Estimates, from a fitted model

# ML-estimated band gap [electronvolts]
Zr0.8Ti0.2SnSe3, 0.9
lead(IV) iodide, 1.6
ZnSi0.6Ge0.4P2, 2.0
cobalt(III) bromide, 1.8
KEu0.99Sr0.01PSe4, 1.9
Al2As3H11O13, 5.4
Cu0.01Bi2S2.7Se0.3, 1.0
Sn0.89Co0.11Te2, 0.43